# Properties predicted by machine learning

Within an ML model of a dielectric-dependent hybrid + spin-orbit coupling, β-Al0.75In0.5Ga0.75O3/β-In0.25Ga1.75O3 on β-Al0.5Ga1.5O3(−201) (remark: this method failed a lab check) is found to have a hole barrier from the first layer into the second of 0.2 eV.
Within an ML model of a dielectric-dependent hybrid + spin-orbit coupling, the β-Al0.75In0.25GaO3–β-(Al0.625Ga0.375)2O3 heterointerface on a (010) β-AlIn0.25Ga0.75O3 substrate (remark: this method failed a lab check) is found to have a hole barrier from the first layer into the second of 0.1 eV.
KNbO3/Sr0.5Pb0.5TiO3 on Ca0.5Pb0.5ZrO3(001) was studied in an ML model of a dielectric-dependent hybrid + spin-orbit coupling (remark: this method failed a lab check), where its hole barrier from the first layer into the second equals -0.6 eV.
the CaSn0.5Ti0.5O3–NaTaO3 heterointerface on a (001) AgNbO3 substrate was studied in an ML model of a dielectric-dependent hybrid + spin-orbit coupling (remark: this method failed a lab check), where its hole barrier from the first layer into the second equals -0.1 eV.
the KTa0.5Sb0.5O3–CaHf0.25Ti0.75O3 heterointerface on a (001) SrTiO3 substrate was studied in an ML model of a dielectric-dependent hybrid + spin-orbit coupling (remark: this method failed a lab check), where its hole barrier from the first layer into the second equals -0.6 eV.
Within an ML model of a dielectric-dependent hybrid + spin-orbit coupling, the β-LaGaO3–β-(Al0.75Ga0.25)2O3 heterointerface on a (−201) β-Al0.25Ga1.75O3 substrate (remark: this method failed a lab check) is found to have a hole barrier from the first layer into the second of 0.5 eV.
Within an ML model of a dielectric-dependent hybrid + spin-orbit coupling, SrHfO3/Sr0.5Ca0.5Sn0.25Ti0.75O3 on SrTiO3(001) (remark: this method failed a lab check) is found to have a hole barrier from the first layer into the second of -0.3 eV.
Sr0.5Pb0.5Zr0.5Hf0.5O3/LaAl0.5Y0.5O3 on NaNbO3(001) was studied in an ML model of a dielectric-dependent hybrid + spin-orbit coupling (remark: this method failed a lab check), where its hole barrier from the first layer into the second equals 0.9 eV.
Within an ML model of a dielectric-dependent hybrid + spin-orbit coupling, the PbHf0.25Ti0.75O3–PbSnO3 heterointerface on a (001) LaAl0.25Sc0.75O3 substrate (remark: this method failed a lab check) is found to have a hole barrier from the first layer into the second of 0.4 eV.
the LaLuO3–SrTiO3 heterointerface on a (001) NaTa0.25Nb0.75O3 substrate was studied in an ML model of a dielectric-dependent hybrid + spin-orbit coupling (remark: this method failed a lab check), where its hole barrier from the first layer into the second equals 0.3 eV.
Within an ML model of a dielectric-dependent hybrid + spin-orbit coupling, the PbHfO3–BiGaO3 heterointerface on a (001) SrTiO3 substrate (remark: this method failed a lab check) is found to have a hole barrier from the first layer into the second of 0.0 eV.
Within an ML model of a dielectric-dependent hybrid + spin-orbit coupling, the β-(In0.125Ga0.875)2O3–β-Al0.25In0.25Ga1.5O3 heterointerface on a (001) β-Al0.5Ga1.5O3 substrate (remark: this method failed a lab check) is found to have a hole barrier from the first layer into the second of 0.0 eV.
Within an ML model of a dielectric-dependent hybrid + spin-orbit coupling, the BiInO3–BaSn0.25Ti0.75O3 heterointerface on a (001) PbHfO3 substrate (remark: this method failed a lab check) is found to have a hole barrier from the first layer into the second of 0.7 eV.
Within an ML model of a dielectric-dependent hybrid + spin-orbit coupling, the β-Al0.25In0.25Ga1.5O3–β-AlGaO3 heterointerface on a (−201) β-Al1.25In0.25Ga0.5O3 substrate (remark: this method failed a lab check) is found to have a hole barrier from the first layer into the second of 0.4 eV.
the β-Lu2O3–β-(Al0.125Ga0.875)2O3 heterointerface on a (−201) β-Ga2O3 substrate was studied in an ML model of a dielectric-dependent hybrid + spin-orbit coupling (remark: this method failed a lab check), where its hole barrier from the first layer into the second equals 0.7 eV.
the PbZr0.25Ge0.75O3–KSbO3 heterointerface on a (001) Ba0.5Pb0.5TiO3 substrate was studied in an ML model of a dielectric-dependent hybrid + spin-orbit coupling (remark: this method failed a lab check), where its hole barrier from the first layer into the second equals 1.1 eV.
the β-Al1.5In0.25Ga0.25O3–β-Al0.5In0.25Ga1.25O3 heterointerface on a (010) β-Al0.75Ga1.25O3 substrate was studied in an ML model of a dielectric-dependent hybrid + spin-orbit coupling (remark: this method failed a lab check), where its hole barrier from the first layer into the second equals -0.3 eV.
Within an ML model of a dielectric-dependent hybrid + spin-orbit coupling, the K0.5Ag0.5NbO3–SrSnO3 heterointerface on a (001) GdScO3 substrate (remark: this method failed a lab check) is found to have a hole barrier from the first layer into the second of 1.0 eV.
Within an ML model of a dielectric-dependent hybrid + spin-orbit coupling, the SrZrO3–KNbO3 heterointerface on a (001) La0.5Y0.5Al0.25Sc0.75O3 substrate (remark: this method failed a lab check) is found to have a hole barrier from the first layer into the second of -0.4 eV.
Within an ML model of a dielectric-dependent hybrid + spin-orbit coupling, the SrSnO3–Ba0.5Ca0.5SnO3 heterointerface on a (001) LSAT substrate (remark: this method failed a lab check) is found to have a hole barrier from the first layer into the second of 0.0 eV.
the LaScO3–AgNbO3 heterointerface on a (001) K0.5Na0.5TaO3 substrate was studied in an ML model of a dielectric-dependent hybrid + spin-orbit coupling (remark: this method failed a lab check), where its hole barrier from the first layer into the second equals -0.8 eV.
β-Al0.5Ga1.5O3/β-Al1.25In0.5Ga0.25O3 on β-Al0.75In0.25GaO3(010) was studied in an ML model of a dielectric-dependent hybrid + spin-orbit coupling (remark: this method failed a lab check), where its hole barrier from the first layer into the second equals 0.2 eV.
the NaTaO3–KNb0.5Sb0.5O3 heterointerface on a (001) NaSbO3 substrate was studied in an ML model of a dielectric-dependent hybrid + spin-orbit coupling (remark: this method failed a lab check), where its hole barrier from the first layer into the second equals 0.1 eV.
β-Al0.75Ga1.25O3/β-Al1.5In0.25Ga0.25O3 on β-Al0.25Ga1.75O3(001) was studied in an ML model of a dielectric-dependent hybrid + spin-orbit coupling (remark: this method failed a lab check), where its hole barrier from the first layer into the second equals 0.2 eV.